# ML estimates for real and hypothetical materials (not first-principles results)

Calculations on non-crystalline S-Sb-Te (19 at.% Sb and 16 at.% Te, balance S) with an ML model of a learned potential yield a volumetric mass density of 3.79 g/cm³.
With ML-DFT (r2SCAN), we obtain for VPd2 deposited on ZnO(0001) an interfacial energy of 0.17 J/m^2.
Calculations on cubic YPt2In in Fm-3m with ML-DFT (r2SCAN) yield an intraband plasma frequency of 6.90 eV.
With ML-DFT (r2SCAN), we obtain for the (10-10) facet of hexagonal ZrSi4Ni6 in P-62m a vacuum work function of 4.68 eV.
Calculations on rhombohedral CsBiO3 in R-3 with ML-DFT (r2SCAN) yield an effective mass of holes of 10.0 mₑ.
With ML-DFT-LDA, we obtain for CaPdAu2 in Pmmn a B0 of 113 GPa.
With ML-r2SCAN+D4, we obtain for YAs4S2 in R-3m a B0 of 33.2 GPa.
With ML-DFT (r2SCAN), we obtain for the (010) facet of orthorhombic ScIn2Te3 in Immm a vacuum work function of 4.36 eV.
With ML-r2SCAN+U, we obtain for rhombohedral CdNi4F10 in R-3m a me* of 0.55 mₑ.
Calculations on tetragonal FeAg5Ge in I-4m2 with ML-hybrid DFT (HSE06) yield an estimated band gap Eg of 0.00 eV.
Calculations on amorphous In73Sn21N6 oxide with ML-r2SCAN+rVV10 (remark: a learned potential made the glass) yield a volumetric mass density of 6.71 g/cm³.
With ML-r2SCAN+D3, we obtain for non-crystalline Te-Ge-Sb (41 at.% Ge and 9 at.% Sb, balance Te) (remark: a learned potential made the glass) an energy of formation of 0.06 eV atom⁻¹.
With ML-DFT (r2SCAN), we obtain for orthorhombic Au3Ga2Zn in P212121 an estimated band gap Eg of 0.00 eV.
With ML-r2SCAN+U, we obtain for Na2CeNpBr8 in P-1 an estimated band gap Eg of 1.73 eV.
Calculations on interstitial Co in rhombohedral Ge2O3 in R-3 with an ML model of the study of a defect (r2SCAN+rVV10, against HSE06's band edges) (remark: further charges may be stable) yield a formation energy of the defect with the Fermi level at mid-gap, under growth conditions that favour it of 2.43 eV.
Calculations on cubic Sc2RuSn in F-43m with ML-DFT (r2SCAN) yield a high-frequency dielectric constant of 23.6.
With ML-r2SCAN+rVV10 with HSE06 band edges, we obtain for Cl on O's site in Ba3Sb2O in Pbam (remark: further charges may be stable) a (0/-1) thermodynamic transition level above the valence band edge of 0.91 eV.
With ML-DFT (r2SCAN), we obtain for tetragonal Ti2InAs2O in I4/mcm a shear modulus μ of 29.6 GPa.
Calculations on orthorhombic ZnBe4S5 in Cmc21 with ML-DFT (r2SCAN) yield a me* of 0.51 mₑ.
With ML-r2SCAN with HSE06 band edges, we obtain for LaPd3 on Si(001), with segregated O (remark: this method failed a lab check) a Schottky barrier height for electrons of 0.51 eV.
Calculations on OsO2 deposited on InAlAs2(110) with ML-r2SCAN with HSE06 band edges (remark: this method failed a lab check) yield a Schottky barrier height for electrons of 0.71 eV.
Calculations on the (0001) facet of rhombohedral Sr2PtMg in R3m with an ML model of the study of adsorption in HSE06+D4 (starting from r2SCAN's structures) yield an O adsorption energy (HSE06+D4) of -2.08 eV.
With ML-DFT (r2SCAN), we obtain for triclinic BeGeS2Cl2 in P-1 an effective mass of holes of 3.11 mₑ.
With ML-r2SCAN+rVV10, we obtain for triclinic Sc2Ga4Ag6Ge3Se18 in P1 (remark: without LO-TO splitting) a maximum zone-center phonon frequency (no LO-TO splitting) of 311 cm-1.
Calculations on the cubic BAs(110)/β-SiB3(110) interface with ML-r2SCAN+rVV10 with HSE06 band edges yield a ΔEv (BAs relative to SiB3) of 0.71 eV.
With ML-DFT (r2SCAN), we obtain for amorphous P58Ir25B17 (remark: a learned potential made the glass) a volumetric mass density of 7.47 g/cm³.
With ML-DFT (r2SCAN), we obtain for the (201) facet of tetragonal Fe2CoB2 in P4/mbm a γ_surf of 2.45 J/m^2.
Calculations on the β-(Al0.25Ga0.75)2O3–β-Al1.25In0.25Ga0.5O3 heterointerface, pseudomorphic on β-Al0.75Ga1.25O3(−201) with an ML model of a dielectric-dependent hybrid + SOC (remark: this method failed a lab check) yield a ΔEv (β-Al0.5Ga1.5O3 relative to β-Al1.25In0.25Ga0.5O3) of 0.03 eV.
Calculations on amorphous Sn58Ca25Ta17 oxide with ML-r2SCAN+rVV10 (remark: a learned potential made the glass) yield a formation energy E_f of -2.32 eV atom⁻¹.
With ML-hybrid DFT (HSE06), we obtain for trigonal Cd5TeSe4 in P3m1 a high-frequency dielectric constant of 6.22.
With ML-DFT (r2SCAN), we obtain for orthorhombic indium antimonate in Pnc2 (remark: without LO-TO splitting) a maximum zone-center phonon frequency (no LO-TO splitting) of 760 cm-1.
With ML-r2SCAN+rVV10, we obtain for Tl6Ti2O6Se in C2/m a B0 of 23.3 GPa.